trirutile ZnTa2O6, nitrogen atom occupying an oxygen lattice site (N_O), growth conditions giving the lowest defect formation energy | ML-r²SCAN with HSE06 band edges (remark: further charges may be stable) | energy of defect formation with the Fermi level at the gap centre 1.76 eV
TmOI (P4/nmm), at 300 K | ML-r²SCAN+U | κL (isotopically pure) 5.3 W/m·K
Ba3Bi2Cr2As2O5 (I4/mmm) | ML-PBEsol | electron-phonon resistivity at 300 K 56 μΩ-cm
rhombohedral SiSnO3 (R3m, No. 160) | ML-r²SCANh | low-frequency dielectric constant 11.8
tetragonal Ni9Sb2As (P4/mmm, No. 123), (0 0 1)-oriented surface | ML-r2SCAN | work function Φ 4.63 eV
Sc2O3(110)/CuZn(110) interface | ML-r²SCAN+rVV10 (remark: this method failed a lab check) | work of separation 0.96 J m-2
ML ZrS2 on a Cu(110) electrode | ML-r²SCAN+rVV10 | unrelaxed work of separation W_sep 1.32 J m-2
tetragonal La2RhCu4Zn (P4/mmm, No. 123) | ML-r2SCAN | ωp 3.91 eV
Ti2Nb7Mo7 (P3m1) | ML-r2SCAN | αV/3 at 300 K 6.3 ×10⁻⁶ K⁻¹
monoclinic SrMgCrF7 (P2_1/c, No. 14) | ML-r²SCAN+U | heat of formation -3.66 eV per atom
melt-quenched amorphous Si0.5Sc0.5O1.75 | an ML model of a learned potential | density ρ 2.96 g/cc
orthorhombic Ba2InSbS5 (Pnma, No. 62) | ML-r²SCAN+rVV10 | hole effective mass 2.18 mₑ
monoclinic C12H12N2S2 (P2_1/c, No. 14), (1 1 0)-oriented surface, from the bulk band edges | ML-r²SCAN+rVV10 | ionization energy 5.46 eV
Cmc21 SrBi2Ta2O9(100) on Fm-3m NiO(100) | ML-r²SCAN+rVV10 with HSE06 band edges | barrier height for holes going from SrBi2Ta2O9 to NiO -1.15 eV
ZnY2Se4 spinel | ML-r2SCAN (remark: without LO-TO splitting) | top zone-centre optical mode 239 1/cm
monoclinic HfTiSe2S4 (Pm, No. 6) | ML-r²SCAN+rVV10 | bulk modulus 40.3 GPa